compound & method & contact potential [eV] \\
\hline
Fd-3m ZrMo2(111) on Fm-3m ZrB12(111), fit 3 & ML-r²SCAN+rVV10 & -1.72 \\
cubic RhSi(110)/rutile-type IrO$_{2}$(110) junction & ML-r²SCAN+rVV10 & -0.94 \\
hexagonal WC(10$\bar{1}$0)/tetragonal Ir$_{3}$Si(001) junction & ML-r²SCAN+rVV10 & 0.26 \\
L12 VRh$_{3}$(100)/cubic ZrRh$_{3}$(100) junction & ML-r²SCAN+rVV10 & 0.10 \\